Calculated results with some random noise added

compound & system & theory & remark & result \\
\hline
Hf0.5Zr0.5O2 in hafnia's polar orthorhombic form, with Hf and Zr in alternate (001) planes & Y on the Hf sublattice directly beside the C_O substitutional defect & approximate HSE06 & - & transition level below conduction band (-2/-3) 1.41 eV \\
wurtzite GaN & complex of a single Cd atom replacing Ga and As at a site normally held by N at nearest-neighbour separation & approximate HSE06 & As_N–Cd_Ga can rearrange into a lower defect & transition level below conduction band (0/-1) 1.74 eV \\
cubic Y2O3 & Hf on Y's site next to a vacancy of O & approximate HSE06 & - & transition level below conduction band (+3/+2) 2.73 eV \\